Neural-network predictions for real and hypothetical materials (not simulated directly).

ML-r2SCAN+rVV10 run on C5H8N2O4S (space group P21/c) finished: hole mass = 9.5 m_e
ML-r2SCAN with HSE06 band edges run on Si8C7ONH (space group P3m1), Si on H's site (remark: further charges may be stable) finished: transition level above valence band (0/-1) = 2.18 eV
ML-r2SCAN+rVV10 run on chalcopyrite CdSb2Si, (110) face finished: ionization potential = 4.91 eV
ML-r2SCAN+rVV10 with HSE06 band edges run on monolayer BiOI on NiSi2(110) (remark: this method failed a lab check) finished: electron barrier = -0.22 eV
ML-r2SCAN+rVV10 with HSE06 band edges run on orthorhombic KAuO2(001)/orthorhombic Si2N2O(100) interface finished: valence offset (film less substrate) = 3.64 eV
ML-r2SCAN+rVV10 with HSE06 band edges run on orthorhombic SrBi2Ta2O9(100)/palmierite-type Sr3V2O8(0001) interface finished: valence offset (film less substrate) = -0.06 eV
ML-r²SCAN run on tetragonal Au2Co8Dy2RuTh2 (space group #83), (120) face finished: work function = 3.63 eV
ML-HSE run on tetragonal lanthanum orthovanadate (LaVO4) (space group #141), silicon atom occupying a vanadium lattice site (Si_{V}) (remark: further charges may be stable) finished: transition level above valence band (+1/0) = 0.45 eV